# Properties predicted by machine learning for materials that may not exist

Calculations on rhombohedral CaAl₄As₄S in R3m with ML-r2SCAN, quasi-harmonic to first order yield an average linear CTE at 300 K (r2SCAN) of 5.7 10⁻⁶/K. Calculations on Fe₆₂Zr₂₆Al₁₂ metallic glass (at.%) with ML-r2SCAN meta-GGA (remark: a learned potential made the glass) yield an E_form of -0.02 eV atom⁻¹. Calculations on Sr3Ce4Ti2Be3N12 in P4bm with ML-r2SCAN meta-GGA yield a hole effective mass of 1.44 m_e. Calculations on the interface between Pt₃Sn and α-Ga₂O₃(0001) with ML-r2SCAN meta-GGA yield an interfacial energy σ of 1.27 J/m2. Calculations on monoclinic CdIn₈Pb₇Se₈I₈ in P2₁ with ML-r2SCAN and r2SCAN+rVV10 yield a static dielectric constant κ of 46.5. Calculations on Pnnm NiSb2(010) on Cmcm KCuO2(010) with ML-r2SCAN+rVV10 with HSE06 band edges (remark: this method failed a lab check) yield an electron injection barrier of 1.58 eV. Calculations on the interface between VCoSi and InGaAs₂(001) with ML-r2SCAN meta-GGA yield an interfacial energy σ of 1.70 J/m2. With ML-r2SCAN+rVV10, we obtain for a (111)-oriented cubic Tl₂HgSbBr₆ surface in Fm3̄m a specific surface energy of 0.13 J/m2.